Properties predicted by machine learning for known or invented materials

[ML-r2SCAN] monoclinic CsPN2 (C2/c), neutral N vacancy, N-rich: ΔE_f = 3.03 eV
[ML-r²SCAN+rVV10 with HSE06 band edges] orthorhombic PdSbS2 (Pnma), Sb-on-S antisite, at the defect's most favorable μ limit (remark: further charges may be stable): formation energy with the Fermi level at midgap = 1.15 eV
[ML-r²SCAN+rVV10] C3H5RbN4O3S (P21/c): hole effective mass = 17.0 m_0
[ML-r²SCANh] orthorhombic Zn3Sb2O8 (Cmce): formation energy per atom = -1.51 eV per atom
[ML-r2SCAN] crystalline V3MoC4 on amorphous Al2O3 (remark: a learned potential made the glass): unrelaxed interfacial separation energy per unit area = 0.82 J/m²
[ML-r²SCAN+rVV10] amorphous Hf-La-Si-O-N (cation ratio Hf:La:Si = 56:30:14, N/(N+O) = 0.47) (remark: a learned potential made the glass): Young's modulus = 120 GPa
[ML-HSE06 with spin–orbit coupling] ZnSe0.6875Te0.3125/In0.625Al0.3125Ga0.0625P heterojunction, (001) orientation, at the in-plane lattice constant of InP (remark: this method failed a lab check): valence-band edge of the first layer above that of the second layer = 0.08 eV
[ML-r2SCAN] rhombohedral Y2GeS (R-3m), neutral S vacancy, S-rich: ΔE_f = 5.22 eV
[ML-r²SCAN+rVV10] tetragonal SrAu2Se2 (I41/amd): average lattice thermal conductivity κ_L at 300 K without isotope scattering (Boltzmann transport equation, r2SCAN) = 1.15 W/(m K)
[ML-r²SCAN+D3] amorphous Ge–As–Te–Se (8 at.% Ge, 25 at.% As, 55 at.% Te and 12 at.% Se) (remark: a learned potential made the glass): formation energy E_f = 0.08 eV per atom
[an ML model of a dielectric-dependent hybrid with spin–orbit coupling] Y0.5Bi0.5GaO3/LaLuO3 heterojunction, (001) orientation, at the in-plane lattice constant of Ba0.5Ca0.5HfO3 (remark: this method failed a lab check): conduction-band edge of the second layer above that of the first layer = 2.21 eV
[ML-r2SCAN] hexagonal Hf4V8In3Te3C6 (P-6m2): incompressibility = 119 GPa
[ML-r²SCAN+rVV10 with HSE06 band edges] Pbcn W2C(101) on Fm-3m Na2Se(111) (remark: this method failed a lab check): electron injection barrier = 0.13 eV
[ML-r2SCAN] tetragonal NiPdGe2 (P4/mmm): plasma frequency ω_p = 6.32 eV
[ML-r2SCAN] rhombohedral sodium antimony disulfide (R3), (0001) slab: VBM depth below vacuum = 4.74 eV
[ML-r²SCAN+rVV10 with HSE06 band edges] P21/c MoO2(100) on Fd-3m Ge(111), fit 2 (remark: this method failed a lab check): electron injection barrier = 0.74 eV